Estimates, from a fitted model

For each compound: ML-estimated formation enthalpy [eV/at.]; ML-estimated shear modulus G [gigapascals]; ML-estimated Debye temperature [kelvin]
NV₂: -0.95 139 675
CoO₃Zr (R3̄): -2.74 72 508
Na4SiS4: -1.32 13.2 300
Cu₁₀Ti₇: -0.09 56 388
O₃TeW (Pm3̄m): -1.57 42.7 268
K2HfBr6: -1.89 7.2 137
GeHf₆S₂₂Zr₄: -1.67 24.7 246
AgSe: -0.10 11.2 152
Te₃Zr₂: -1.09 35.2 235
Br₆Cs₄Mn: -1.89 6.9 125
CrAg7SbAsSe10: -0.21 12.1 156
O₁₈Se₃Sr₃Tm₄: -2.68 48.0 385
La₀.₀₁₉₂Tm₀.₉₄₀₈Te: -1.57 24.4 175
KMg₂: 0.01 9.4 255
Al2Si0.935O4.408F0.7H1.3: -2.95 74 739
CaCu: -0.10 14.6 238
La₂S₂Te: -2.31 25.8 224
CoO4: -0.48 14.0 283
EuIr₄O₁₀Yb₂: -2.01 62 317
Li₈SiTe₆: -0.95 11.3 195
PtRuTb: -0.72 67 255
Bi₂Se₂.₆₂Te₀.₃₈: -0.28 20.5 177
PbSc₄: -0.42 36.0 288
BaFe4: 0.15 29.5 243
C₂MgO₆Sr: -2.43 40.4 492
CuF₆Ti: -2.95 23.0 324
CsO₄Tc: -1.78 7.7 170
Ag₃NaSe₂: -0.42 13.4 170
B₃H₄Li₃O₈: -2.09 24.3 503
H₆O₈Sc₂Se: -1.86 20.5 399
I₆Na₂Re: -0.67 6.0 110
Eu₃ReS₈: -1.50 28.7 247